Estimates, from a fitted model

# ML-estimated band gap [eV]; ML-estimated enthalpy of formation ΔH_f [eV/atom]; ML-estimated Debye θ [K]
Cs₃CeP₂S₈ is 2.64, -1.37, 180
cesium tin mercury sulfide Cs₄Sn₃HgS₇ is 2.51, -0.96, 140
AsPS₃ is 2.58, -0.24, 190
TlSb₀.₉₄In₀.₀₆S₂ is 1.71, -0.35, 150
BaY₀.₉₅Sc₀.₀₅Si₄N₇ (space group P6₃mc) is 4.91, -1.48, 680
Ge₂O₇Rh₂ is 2.16, -1.45, 540
AsCa₃I₃ is 2.65, -1.73, 210
Nb₂AgPSe₁₀ is 1.29, -0.49, 180
Na3PO4 is 6.14, -2.51, 480
cesium gadolinium telluride CsGdTe₂ is 2.34, -1.60, 160
PrAgTeSe is 1.36, -1.27, 190
Na₂HgCl₄ (disodium tetrachloromercurate) is 4.01, -1.53, 170
CsBr0.04Cl0.96 is 7.97, -2.31, 170
CsZnB3H12 is 6.74, -0.20, 230
thallium silver tin sulfide Tl₂Ag₂SnS₄ is 1.89, -0.35, 150
Rb0.8K0.2V3Cd3O11 is 2.94, -2.12, 350